Output of a DFT surrogate for known or invented materials:

formula & symmetry & system & method & remark & result \\
\hline
amorphous SiO2–HfO2 dielectric stack incorporating a layer of W–Ba–O with cation fractions of 75% W and 25% Ba & - & - & ML-r²SCAN & a learned potential made the glass; this method failed a lab check; the HfO2 is largely crystalline & Vt shift -0.631 V \\
Ga0.375In0.625As/In0.125Ga0.875As0.1875Sb0.8125 heterojunction, strained to Zn0.75Cd0.25Te (001) & - & - & ML-HSE06 + SOC & this method failed a lab check & VBO (In0.625Ga0.375As relative to In0.125Ga0.875As0.1875Sb0.8125) -0.38 eV \\
amorphous H30W21N43C6 at 1.964 g/cm³ & - & - & ML-r²SCAN+rVV10 & a learned potential made the glass & Young's modulus (Y) 101 GPa \\
amorphous yttrium aluminum silicon oxynitride (Al/(Y+Al+Si) = 0.34, Si/(Y+Al+Si) = 0.25, N/(N+O) = 0.4) & - & - & ML-HSE06 & a learned potential made the glass & estimated band gap (tail states included) 3.99 eV \\
C9H18S2Te & P2_1 & - & ML-r²SCAN+rVV10 & - & formation enthalpy -0.10 eV/atom \\
InAlAs2(110)–Pd5B2 interface & - & - & ML-r²SCAN with HSE06 band edges & this method failed a lab check & Schottky barrier height for electrons 0.60 eV \\
crystalline Ta3Al on amorphous Al2O3 with 2 O/nm² between them & - & - & ML-r²SCAN & a learned potential made the glass; this method failed a lab check & effective work function (EWF) 3.92 eV \\
Y4HgPt5 & P4/mmm & - & ML-r²SCAN & - & shear modulus G 34.6 GPa \\
amorphous B0.7La0.3O1.5 on GaN & - & - & ML-r²SCAN with hybrid band edges & a learned potential made the glass; this method failed a lab check & conduction band offset (B0.7La0.3O1.5 relative to GaN) 3.33 eV \\
PbYInCl6 & P-31c & - & ML-r²SCAN+rVV10 & - & formation enthalpy -1.87 eV/atom \\
K0.5Ag0.5Nb0.75Sb0.25O3/LaScO3 heterojunction, strained to PbZr0.25Ti0.75O3 (001) & - & - & an ML model of a dielectric-dependent hybrid + SOC & this method failed a lab check & VBO (K0.5Ag0.5Nb0.75Sb0.25O3 relative to LaScO3) 0.08 eV \\
Mn3CdGa4O12 & P-3m1 & - & ML-r²SCAN & - & static dielectric constant ε0 16.8 \\
a-Si2P2O9/SiGe3 interface & - & - & ML-r²SCAN with hybrid band edges & a learned potential made the glass; this method failed a lab check & conduction band offset (Si2P2O9 relative to SiGe3) 4.08 eV \\
hexagonal Na3Sb(10-10)/rhombohedral Al2O3(0001) stack & - & - & ML-r²SCAN+rVV10 & this method failed a lab check & ideal work of separation (W_sep) 1.46 J/m^2 \\
Cs4CaSr3As4O12 & R3 & - & ML-r²SCAN & - & high-frequency dielectric constant ε∞ (r2SCAN) 3.08 \\
Si5Ga3 & I4/mcm & (312) surface & ML-r²SCAN & - & workfunction 4.55 eV \\
Cs5CuCo2S8 & Immm & - & ML-GW (G₀W₀@HSE06) & - & estimated band-gap energy 1.84 eV \\
tetragonal Ba2OTe(001)/orthorhombic SrN6(011) & - & - & ML-r²SCAN+rVV10 with HSE06 band edges & - & VBO (Ba2OTe relative to SrN6) 2.33 eV \\
Cu2HgSiTe3S & Cm & H in an interstitial position & an ML model of the study of a defect (r²SCAN+rVV10, against HSE06's band edges) & further charges may be stable & E_f(defect) at EF = (EV + EC)/2 for the most favorable chemical potentials 1.60 eV \\
amorphous Ni0.52Zr0.48 & - & - & ML-r²SCAN & a learned potential made the glass & ρ 7.61 g cm⁻³ \\
trigonal BaMg2P2(0001)/6H SiC(0001)B & - & - & ML-r²SCAN+rVV10 with HSE06 band edges & - & VBO (BaMg2P2 relative to SiC) 0.06 eV \\
Ba6In2Al4O15 & P2/c & - & ML-r²SCAN & - & effective mass of holes 5.0 m_e \\
Ba8Ir6Rh3Au16 & Pmmn & - & ML-HSE06 & - & estimated band-gap energy 0.00 eV \\
MnTaO4 & I4_1md & - & ML-r²SCAN+U & - & shear modulus G 90 GPa \\
yttrium & Fm-3m & Al in dilute solid solution & ML-r²SCAN & - & solution energy relative to the elemental solute -0.68 eV \\
amorphous Al0.39La0.38Si0.23O1.62 & - & - & an ML model of a learned potential & - & ρ 4.28 g cm⁻³ \\
amorphous Ga0.55Sn0.3Zn0.15O1.57 & - & - & ML-r²SCAN+rVV10 & a learned potential made the glass & Young's modulus (Y) 121 GPa \\
K2MgBr4(211) surface & I4/mmm & from the bulk band edges & ML-r²SCAN+U & - & ionization energy 6.58 eV \\
cubic ZnS(110)/cubic Mg2Si(111) & - & - & ML-r²SCAN+rVV10 with HSE06 band edges & - & VBO (ZnS relative to Mg2Si) -1.87 eV \\
BiB3O6 & P21/c & S on Bi's site & ML-DD-RSH-CAM & further charges may be stable & (+/0) charge transition level above the VBM 2.65 eV \\
amorphous Y59Hf32Mo9 oxide & - & - & ML-r²SCAN with HSE06's shift & a learned potential made the glass; this method failed a lab check & estimated Tauc-plot optical bandgap 4.12 eV \\
amorphous W0.54C0.08N0.26H0.12 (mass density 2.140 g cm⁻³) & - & - & ML-r²SCAN & a learned potential made the glass & static relative permittivity εr 15.9 \\